Estimates, from a fitted model

A: NbSnPd2 has an ML-estimated Debye temperature of 151 K.